Machine-learning estimates, not calculations

Formula, System, Functional, Binding energy Eb (> 0 is attractive) for neutral defects [eV]
baddeleyite-type HfO2, defect pair of a Be-for-Hf substitution and a Nb-for-Hf substitution, ML-HSE06, 2.86